Crystal	Symmetry	System	Method	Remark	Result
melt-quenched amorphous In₂O₃-Al₂O₃-Ga₂O₃ (23 mol% Al₂O₃ and 15 mol% Ga₂O₃, balance In₂O₃)	-	-	ML-r²SCAN+rVV10	a learned potential made the glass	mean cationic coordination number ⟨CN⟩ 5.20
VPt₄	I4/m	-	ML-r2SCAN	-	vibrational Helmholtz free energy at 600 K -187 meV per atom
Ge₂ZrTaSe₆	P2₁/c	-	ML-r2SCAN	-	ρλ figure of merit along the worst transport axis 298 ×10⁻¹⁶ Ω m²
TiGa₂Pt	I4/mmm	-	ML-r2SCAN	-	average volume per atom 15.5 Å³/atom
ScOF	Pmmn	-	ML-HSE06	-	birefringence magnitude 0.202
SrGa₂P₂	P6₃/mmc	at 300 K	ML-r2SCAN	-	lattice thermal conductivity along the c axis 8.7 W/(m K)
Cu12Sn13Au9	R3m	-	ML-r2SCAN	-	atomization energy per atom 3.56 eV per atom
AgAuNi	Cmcm	-	ML-r2SCAN	-	interband imaginary permittivity ε″ at 0.75 eV 46.2
P63/mmc Co(10-10) on I4/mcm KInTe2(100)	-	-	ML-r²SCAN+rVV10	-	shortest distance across the interface 2.48 Å
Ti₄Ir₆N₃O	Cmmm	-	ML-r2SCAN	-	Im(ε) at 633 nm 25.6
ScAu₄In₃	R3̄m	-	ML-r2SCAN	-	longitudinal elastic wave velocity (v_l) 3.02 km/s
Ba(SiH₃)₂Au₂	R3̄c	-	ML-r²SCAN + SOC	-	conduction band spin-splitting energy 0.0 meV